Surrogate-model predictions

ML-estimated r2SCAN+rVV10 predicts that R-3m RbLaSe2(10-14) on Fm-3m CdF2(110) has an interface separation energy of 0.8 J/m2.
ML-estimated r2SCAN+rVV10 gives Fm-3m Pt(111) on I4/mmm Ca4Sb2O(001) (remark: this method failed a lab check: work of separation) an interface separation energy of 2 J/m2.
ML-estimated r2SCAN+rVV10 predicts that HfGe2(010) (Cmcm) on top of CaHBr(001) (P4/nmm) (remark: this method failed a lab check: work of separation) has an interface separation energy of 0.6 J/m2.
ML-estimated r2SCAN+rVV10 gives Pnma ThS2(001) on Pnma ThSe2(001) an interface separation energy of 1.9 J/m2.
ML-estimated r2SCAN+rVV10 predicts that AlAs(100) (F-43m) on top of RbF(100) (Fm-3m) has an interface separation energy of 0.9 J/m2.
ML-estimated r2SCAN+rVV10 predicts that Sr2Si(010) (Pnma) on top of CaIn2P2(10-12) (P6_3/mmc) has an interface separation energy of 1.5 J/m2.
ML-estimated r2SCAN+rVV10 predicts that Cu3TaSe4(110) (P-43m) on top of CaTiO3(100) (Pnma) has an interface separation energy of 0.8 J/m2.
ML-estimated r2SCAN+rVV10 predicts that ThN(100) (Fm-3m) on top of Ca2Nb2O7(110) (Fd-3m) (remark: this method failed a lab check: work of separation) has an interface separation energy of 1.8 J/m2.
ML-estimated r2SCAN+rVV10 gives Sn(100) on Ta2O5(110) (B-type pentoxide structure) (remark: this method failed a lab check: a work of adhesion's change between two substrates) a work of interfacial separation per unit area of 0.6 J/m2.
ML-estimated r2SCAN+rVV10 gives Bi2O2Se(101) (I4/mmm) on top of NiCl2(0001) (R-3m) an interface separation energy of 0.3 J/m2.
ML-estimated r2SCAN+rVV10 predicts that ZrN(100) (Fm-3m) on top of TiO2(100) (P4_2/mnm) (remark: this method failed a lab check: work of separation) has an interface separation energy of 1.6 J/m2.
ML-estimated r2SCAN+rVV10 predicts that Sc(0001) on top of CrB-type NbB(010) (remark: this method has passed no lab check, and failed one on pairs that react) has a work of interfacial separation per unit area of 3.9 J/m2.
ML-estimated r2SCAN+rVV10 predicts that BiOBr(001) (P4/nmm) on top of CaHI(001) (P4/nmm) has an interface separation energy of 0.3 J/m2.
ML-estimated r2SCAN+rVV10 gives P63/mmc Re(10-10) on R-3m RbTbS2(10-14) (remark: this method failed a lab check: work of separation) an interface separation energy of 1.7 J/m2.
ML-estimated r2SCAN+rVV10 gives Ni3Ge(100) (Pm-3m) on top of ZnWO4(110) (P2/c) (remark: this method failed a lab check: work of separation) an interface separation energy of 1.8 J/m2.
ML-estimated r2SCAN+rVV10 predicts that In(001) (I4/mmm) on top of Ti2O(01-11) (P-3m1) has an interface separation energy of 1.9 J/m2.
ML-estimated r2SCAN+rVV10 predicts that Im-3m Cr(100) on Fdd2 Ba3P4(100) (remark: this method failed a lab check: work of separation) has an interface separation energy of 2.2 J/m2.
ML-estimated r2SCAN+rVV10 predicts that Cu(111) on top of rock salt-type KBr(110) (remark: this method failed a lab check: a work of adhesion's change between two substrates) has a work of interfacial separation per unit area of 0.4 J/m2.
ML-estimated r2SCAN+rVV10 gives Ta(110) on top of MnP-type NiSi(210) (remark: this method has passed no lab check, and failed one on pairs that react) a work of interfacial separation per unit area of 4.2 J/m2.
ML-estimated r2SCAN+rVV10 predicts that Cmcm ScGe2(010) on P63/mmc VP(10-10) has an interface separation energy of 2.1 J/m2.
ML-estimated r2SCAN+rVV10 predicts that Ti3O(10-10) (P-31c) on top of Nb(110) (Im-3m) has an interface separation energy of 3.7 J/m2.
ML-estimated r2SCAN+rVV10 predicts that SrSi6N8(010) (Imm2) on top of Rb2S(111) (Fm-3m) has an interface separation energy of 0.4 J/m2.
ML-estimated r2SCAN+rVV10 gives Pnnm RuSb2(110) on F-43m BN(110) an interface separation energy of 0.5 J/m2.
ML-estimated r2SCAN+rVV10 gives Pm-3m YB6(111) on Cmcm Zr3AlN(001) an interface separation energy of 2.5 J/m2.
ML-estimated r2SCAN+rVV10 gives PbSe(100) (Fm-3m) on top of K3OI(110) (Pm-3m) an interface separation energy of 0.4 J/m2.
ML-estimated r2SCAN+rVV10 gives Nb2Se(001) (C2/m) on top of LaSn3(100) (Pm-3m) an interface separation energy of 1.2 J/m2.
ML-estimated r2SCAN+rVV10 predicts that Pd3Sn(100) (Pm-3m) on top of TiB2(10-11) (P6/mmm) has an interface separation energy of 3.6 J/m2.
ML-estimated r2SCAN+rVV10 predicts that YGe(001) (Cmcm) on top of YAg(111) (Pm-3m) has an interface separation energy of 1.8 J/m2.
ML-estimated r2SCAN+rVV10 gives KNdTe2(0001) (R-3m) on top of ZnTiO3(0001) (R-3) an interface separation energy of 0.6 J/m2.
ML-estimated r2SCAN+rVV10 predicts that TiAl(101) on ZnF2(110) (rutile structure) (remark: this method failed a lab check: a work of adhesion's change between two substrates) has a work of interfacial separation per unit area of 1.2 J/m2.
ML-estimated r2SCAN+rVV10 gives Sn(100) (I4_1/amd) on top of Ba2BiSbO6(10-14) (R-3) (remark: this method failed a lab check: work of separation) an interface separation energy of 0.8 J/m2.
ML-estimated r2SCAN+rVV10 gives NbO(100) (Pm-3m) on top of SrO(100) (Fm-3m) (remark: this method failed a lab check: work of separation) an interface separation energy of 1 J/m2.